Estimated by a model fitted to DFT

compound, method, interface separation energy [J/m^2]
R-3c Zr3O(0001) on Fm-3m Ag(110), estimated r2SCAN+rVV10, 2.86